Estimates for ideal, clean interfaces

crystal; method; remark; work of separation W_sep [J/m2]
delafossite PtCoO₂(011̄2)/cubic CaF₂(111) junction; ML-predicted r2SCAN+rVV10; this method failed a lab check: work of separation; 0.69
R32 Ni3S2(10-11) on P63/mmc BN(0001); ML-predicted r2SCAN+rVV10; this method failed a lab check: work of separation; 0.37